# Predictions of a model fitted to DFT for known or invented materials

According to ML-r²SCAN+rVV10, MnGa(001) [P4/mmm]/MgAl2O4(100) [Fd-3m] (remark: this method failed a lab check) has a work of separation of 2.1 J/m².
At the ML-r²SCAN+rVV10 level, La(0001) [P63/mmc]/CdBr2(0001) [P63mc] [4H polytype] (remark: this method failed a lab check) shows a work of separation of 1.0 J/m².
At the ML-r²SCAN+rVV10 level, YSi2(11-20) [P6/mmm]/PtTe(0001) [R-3m] (remark: this method failed a lab check) shows a work of separation of 0.8 J/m².
At the ML-r²SCAN+rVV10 level, TaN(100) [Fm-3m]/LaBO3(011) [Pnma] (remark: this method failed a lab check) shows a work of separation of 1.0 J/m².
According to ML-r²SCAN+rVV10, TiSi2(010) [Cmcm]/Al(111) [Fm-3m] (remark: this method failed a lab check) has a work of separation of 2.6 J/m².
At the ML-r²SCAN+rVV10 level, ScPO4(110) [I41/amd]/Ta2C(01-11) [P-3m1] (remark: this method failed a lab check) shows a work of separation of 1.3 J/m².
According to ML-r²SCAN+rVV10, TaN(100) [Fm-3m]/Bi3Se4(0001) [R-3m] (remark: this method failed a lab check) has a work of separation of 1.3 J/m².
According to ML-r²SCAN+rVV10, Sr3SnO(100) [Pm-3m]/ZrO2(110) [Fm-3m] (remark: this method failed a lab check) has a work of separation of 1.4 J/m².
At the ML-r²SCAN+rVV10 level, I41md TaP(001) on I41md NbAs(001) (remark: this method failed a lab check) shows a work of separation of 5.1 J/m².
At the ML-r²SCAN+rVV10 level, Co2B(110) [I4/mcm]/NbO(110) [Pm-3m], fit 2 (remark: this method failed a lab check) shows a work of separation of 3.6 J/m².
At the ML-r²SCAN+rVV10 level, SrNbO3(100) [Pnma]/Cu2ZnSnS4(100) [I-4] (remark: this method failed a lab check) shows a work of separation of 1.8 J/m².
At the ML-r²SCAN+rVV10 level, Zr(0001) [P63/mmc]/Bi2O2S(112) [I4/mmm] (remark: this method failed a lab check) shows a work of separation of 3.8 J/m².